Estimated by a model fitted to DFT

| formula | method | remark | work of interfacial separation [J/m2] |
|---|---|---|---|
| CdF2(110) (Fm-3m) deposited on Gd3NbO7(100) (Cmcm) | surrogate r2SCAN+rVV10 | - | 2.1 |
| W5Si3(110) (I4/mcm) deposited on TaGe2(10-10) (P6_222) | surrogate r2SCAN+rVV10 | - | 3.6 |
| Mo3Ge(100) (Pm-3n) deposited on Ti(0001) (P6_3/mmc) | surrogate r2SCAN+rVV10 | - | 5 |
| Ir(110) (Fm-3m) deposited on ZnO(11-20) (P6_3mc) | surrogate r2SCAN+rVV10 | this method failed a lab check: work of separation | 2.2 |
| Sb(0001) (R-3m) deposited on Ba2Bi2O5(10-1) (P2_1/c) | surrogate r2SCAN+rVV10 | this method failed a lab check: work of separation | 0.3 |
| Pt(100) (Fm-3m) deposited on In(001) (I4/mmm) | surrogate r2SCAN+rVV10 | - | 3.8 |
| As(0001) (R-3m) deposited on AlInN2(010) (Pmc2_1) [wurtzite (10-10)] | surrogate r2SCAN+rVV10 | this method failed a lab check: work of separation | 1 |
| I41md NbAs(101) on P-3m1 ZrSe2(0001) | surrogate r2SCAN+rVV10 | this method failed a lab check: work of separation | 0.6 |
| Be(0001) (P6_3/mmc) deposited on Ta2Se3(10-1) (P2_1/m) | surrogate r2SCAN+rVV10 | - | 0.4 |
| Ta4AlC3(0001) (P6_3/mmc) deposited on CoSn(10-10) (P6/mmm) | surrogate r2SCAN+rVV10 | - | 4.3 |
| Cmce CoGe2(110) on Pmc21 ScAlN2(010) [wurtzite (10-10)] | surrogate r2SCAN+rVV10 | this method failed a lab check: work of separation | 2 |
| Sr2TiO4(110) (I4/mmm) deposited on CaHCl(001) (P4/nmm) | surrogate r2SCAN+rVV10 | - | 0.3 |
| ZrGe(001) (Pnma) deposited on ScVO4(100) (I4_1/amd) | surrogate r2SCAN+rVV10 | this method failed a lab check: work of separation | 0.9 |
| KI(100) (Fm-3m) deposited on SiO2(100) (P4_12_12) | surrogate r2SCAN+rVV10 | - | 1.1 |
| Cu2CdGeS4(110) (Pmn2_1) deposited on PtS(110) (P4_2/mmc) | surrogate r2SCAN+rVV10 | - | 0.9 |
| Cu3Sn(100) (Pmmn) deposited on CuGaS2(101) (I-42d) | surrogate r2SCAN+rVV10 | this method failed a lab check: work of separation | 0.9 |